Neural-network predictions for known or invented materials

Calculations on Ca3Ga3SbGe2O14 [No. 150] with ML-DFT-r2SCAN yield an electronic permittivity of 3.31. Calculations on orthorhombic Pt3Ge2(001) deposited on hexagonal MoSe2(0001) with ML-r2SCAN+rVV10 (remark: this method failed a lab check) yield a work of separation of 0.53 J/m².